# Approximate values from a learned model

## Y13Cd2 (P-1)
ML-r2SCAN+rVV10 results
predicted bandgap: 0.00 eV

## ZrN(100) contact to monolayer GeS
ML-r2SCAN+rVV10 results
unrelaxed separation energy per unit area: 1.36 J/m2